Approximate values from a learned model for known or invented materials (not simulated directly).

| Crystal | Space group | Case | Functional | Result |
|---|---|---|---|---|
| orthorhombic TbCoSi | Pnma | - | ML-r²SCAN | plasma frequency ω_p 2.02 eV |
| Cd3(AcO3)2 | Pnnm | (011) surface, from the bulk band edges | ML-HSE06 | VBM depth below vacuum 5.15 eV |
| monolayer ZrS2 on Bi(0001) | - | - | ML-r2SCAN+rVV10 | unrelaxed work of adhesion 0.35 J m-2 |
| orthorhombic Co3Ge8Pt | Cmce | - | ML-r²SCAN | resistivity ρ at 300 K 26.6 uOhm cm |